# Approximate values from a learned model for known or invented materials (not calculations)

With ML-r2SCAN+rVV10, we obtain for Lu₂WO₆(101) covered by Ra(110) (remark: this method failed a lab check) an ideal work of separation of 1.35 J/m2.
With ML-r2SCAN+rVV10, we obtain for ZrGeO₄(001) covered by SnO(001) (remark: this method failed a lab check) an ideal work of separation of 0.42 J/m2.
Calculations on Y₂GeO₅(20-1) covered by SrAg₅(10-10) with ML-r2SCAN+rVV10 (remark: this method failed a lab check) yield an ideal work of separation of 1.10 J/m2.
With ML-r2SCAN+rVV10, we obtain for SnO(001) covered by Sc₅Si₃(10-11) (remark: this method failed a lab check) an ideal work of separation of 1.01 J/m2.
With ML-r2SCAN+rVV10, we obtain for CrSi₂(10-10) covered by FeAl₆(100) (remark: this method failed a lab check) an ideal work of separation of 3.25 J/m2.
With ML-r2SCAN+rVV10, we obtain for R-3m KYS2(10-14) on Cmc21 Mg2PN3(100) (remark: this method failed a lab check) an ideal work of separation of 0.81 J/m2.
Calculations on Ge(111) covered by LuMg(110) with ML-r2SCAN+rVV10 (remark: this method failed a lab check) yield an ideal work of separation of 2.56 J/m2.
Calculations on Ca₂Al₂O₅(110) covered by cubic GeTe(100) with ML-r2SCAN+rVV10 (remark: this method failed a lab check) yield an ideal work of separation of 0.82 J/m2.
With ML-r2SCAN+rVV10, we obtain for Fm-3m Cs2GeF6(111) on I4/mmm Sr3Ti2O7(001) (remark: this method failed a lab check) an ideal work of separation of 0.37 J/m2.
With ML-r2SCAN+rVV10, we obtain for hexagonal C(0001) covered by Ca₃SnO(110) (remark: this method failed a lab check) an ideal work of separation of 0.70 J/m2.
Calculations on Aem2 Bi2TeO5(100) on C2/c Bi2Ti4O11(201) with ML-r2SCAN+rVV10 (remark: this method failed a lab check) yield an ideal work of separation of 0.63 J/m2.
Calculations on Ti₂AlC(0001) covered by BaNb₄O₆(001) with ML-r2SCAN+rVV10 (remark: this method failed a lab check) yield an ideal work of separation of 2.71 J/m2.
Calculations on CuNbO₃(110) covered by Ir₂P(100), coincidence cell 2 with ML-r2SCAN+rVV10 (remark: this method failed a lab check) yield an ideal work of separation of 2.24 J/m2.
Calculations on Fm-3m K2Te(110) on Fd-3m Si(100) with ML-r2SCAN+rVV10 (remark: this method failed a lab check) yield an ideal work of separation of 0.84 J/m2.
With ML-r2SCAN+rVV10, we obtain for KMgF₃(100) covered by Cu₂CdSiTe₄(001) (remark: this method failed a lab check) an ideal work of separation of 0.37 J/m2.
Calculations on Fm-3m SrCl2(111) on C2/c Pd5B2(201) with ML-r2SCAN+rVV10 (remark: this method failed a lab check) yield an ideal work of separation of 0.65 J/m2.
Calculations on WSe₂(0001) covered by PrCd(110) with ML-r2SCAN+rVV10 (remark: this method failed a lab check) yield an ideal work of separation of 0.80 J/m2.
With ML-r2SCAN+rVV10, we obtain for C2/c Y2SiO5(11-1) on R-3m Bi2Te2S(0001) (remark: this method failed a lab check) an ideal work of separation of 0.35 J/m2.
Calculations on hexagonal MoTe₂(0001) covered by InTaO₄(110), coincidence cell 2 with ML-r2SCAN+rVV10 (remark: this method failed a lab check) yield an ideal work of separation of 0.38 J/m2.
With ML-r2SCAN+rVV10, we obtain for P4/mmm NbIr(100) on Fm-3m Cu(110), fit 4 (remark: this method failed a lab check) an ideal work of separation of 4.10 J/m2.
With ML-r2SCAN+rVV10, we obtain for AlN(10-10) covered by PdSi(111) (remark: this method failed a lab check) an ideal work of separation of 2.28 J/m2.
Calculations on I4/mmm Bi2O2Se(103) on Fm-3m NbC(100) with ML-r2SCAN+rVV10 (remark: this method failed a lab check) yield an ideal work of separation of 1.11 J/m2.
Calculations on ferroelectric orthorhombic ZrO₂(100) covered by CaF₂(110) with ML-r2SCAN+rVV10 (remark: this method failed a lab check) yield an ideal work of separation of 1.16 J/m2.
Calculations on Ru(10-10) covered by HfSe₃(101) with ML-r2SCAN+rVV10 (remark: this method failed a lab check) yield an ideal work of separation of 2.53 J/m2.
With ML-r2SCAN+rVV10, we obtain for GaAs(110) covered by KMgF₃(100), coincidence cell 2 (remark: this method failed a lab check) an ideal work of separation of 0.26 J/m2.
Calculations on SnWO₄(010) covered by GaPO₄(10-10) with ML-r2SCAN+rVV10 (remark: this method failed a lab check) yield an ideal work of separation of 0.40 J/m2.
With ML-r2SCAN+rVV10, we obtain for R-3 YI3(0001) on P-3m1 MgI2(0001) (remark: this method failed a lab check) an ideal work of separation of 0.16 J/m2.
With ML-r2SCAN+rVV10, we obtain for hexagonal GaN(11-20) covered by SiC₂N₄(110) (remark: this method failed a lab check) an ideal work of separation of 0.54 J/m2.
With ML-r2SCAN+rVV10, we obtain for AgIn₅Se₈(001) covered by tetragonal HfO₂(100) (remark: this method failed a lab check) an ideal work of separation of 0.61 J/m2.
With ML-r2SCAN+rVV10, we obtain for ZnPtF₆(01-12) covered by NiAl(111) (remark: this method failed a lab check) an ideal work of separation of 2.76 J/m2.
Calculations on SrBiO₃(011) covered by CaMg₂Bi₂(10-11) with ML-r2SCAN+rVV10 (remark: this method failed a lab check) yield an ideal work of separation of 1.67 J/m2.
Calculations on Na₃P(0001) covered by Mg₂GeO₄(111) with ML-r2SCAN+rVV10 (remark: this method failed a lab check) yield an ideal work of separation of 1.91 J/m2.